ML-r²SCAN gives Au19Nb18 (P-4m2, tetragonal) a cell volume per atom of 17.5 A^3/atom.